Machine-learning estimates, not calculations

α-Al2O3, Ni occupying one Al site directly beside B on the Al sublattice
functional: surrogate HSE06
remark: shallow levels aren't counted
-1/-2 charge-state transition energy above the VBM: 6.57 eV

alpha-quartz SiO2 (space group P3221), one Ag atom in place of a host Si atom directly beside one Na atom in an interstitial position
functional: ML-HSE06
remark: shallow levels aren't counted
transition level above valence band (-1/-2): 3.94 eV